Compound; Symmetry; Case; Method; Lattice heat diffusivity [mm²/s]
Re2Zn5N8; P-4; at 300 K; ML-r2SCAN meta-GGA; 8
PtK2O3; Pnma; at 300 K; ML-r2SCAN meta-GGA; 1.3
dimagnesium carbide; Fm-3m; at 300 K; ML-r2SCAN meta-GGA; 11
SrGe7P12; R-3; at 300 K; ML-r2SCAN meta-GGA; 0.6
CdSrOS; P6_3mc; at 300 K; ML-r2SCAN meta-GGA; 2.5
Ca4CoNbO8; Cmmm; at 300 K; ML-r²SCAN+U; 1.8
Zr2BeAl4Cr2O14; Immm; at 300 K; ML-r2SCAN meta-GGA; 3.8
Pu2NiO6; P321; at 300 K; ML-r²SCAN+U; 2.2
Sr2SiS4; P21/m; at 300 K; ML-r²SCAN+rVV10; 0.7
MnBO3; C2/c; at 300 K; ML-r²SCAN+U; 5
SiRuTe; P2_1/c; at 300 K; ML-r2SCAN meta-GGA; 8
CdZn2NaKS4; R-3; at 300 K; ML-r²SCAN+rVV10; 0.8
CuCa2LiN2; P4_2/mnm; at 300 K; ML-r2SCAN meta-GGA; 3.9
Cu4Ba4Ge7O22; Aea2; at 300 K; ML-r²SCAN+U; 0.7
Ag2GaAlTe4; I-4; at 300 K; ML-r²SCAN+rVV10; 1.2
BeZnS2; Pna2_1; at 300 K; ML-r2SCAN meta-GGA; 9
LiSbB2O6; Cc; at 300 K; ML-r2SCAN meta-GGA; 2.5
CaBa8Ge3S12; P31m; at 300 K; ML-r²SCAN+rVV10; 0.8
SnCoAgS4; Imma; at 300 K; ML-r2SCAN meta-GGA; 2.4
Ba2SeRuO6; C2/m; at 300 K; ML-r2SCAN meta-GGA; 0.9
Pd3Nb2S8; P-3m1; at 300 K; ML-r²SCAN+rVV10; 3.0
WZn3O6; R-3; at 300 K; ML-r²SCAN+U; 0.7
Mo2Se5S2O5; Pmmn; at 300 K; ML-r²SCAN+U+rVV10; 2.0
CrLiSe2; R3m; at 300 K; ML-r2SCAN meta-GGA; 2.8